Formula, Theory, Remark, E_c(second layer) - E_c(first layer) [eV]
In0.125Ga0.875As0.125P0.875/MgSe heterojunction on a (001) GaAs substrate, ML-HSE06+SOC, this method failed a lab check, 0.19
In0.5Al0.5As0.8125Sb0.1875/AlAs0.8125Sb0.1875 on InP(001), ML-HSE06+SOC, this method failed a lab check, 0.14
InAs/InAlP (In fraction 0.5625) heterojunction on a (001) InP substrate, ML-HSE06+SOC, this method failed a lab check, 0.87
AlAsP (P fraction 0.0625)/GaAsP (P fraction 0.9375) heterojunction on a (001) AlP substrate, ML-HSE06+SOC, this method failed a lab check, 0.47